## Ta(110) on Sc2O3(110) (bixbyite structure)
ML-r2SCAN+rVV10 results
remark: this method failed a lab check
work of separation: 1.84 J/m²

## Au(001) in contact with orthorhombic perovskite-structured LaScO3(001)
ML-r2SCAN+rVV10 results
remark: this method failed a lab check
work of separation: 1.00 J/m²

## Pt(111) in contact with Zr-terminated 211 MAX-structured Zr2SnC(0001)
ML-r2SCAN+rVV10 results
remark: this method failed a lab check
work of separation: 5.87 J/m²

## Mg(0001) on Si-ended La2SiO5(010) (X1 oxyorthosilicate structure)
ML-r2SCAN+rVV10 results
remark: this method failed a lab check
work of separation: 0.72 J/m²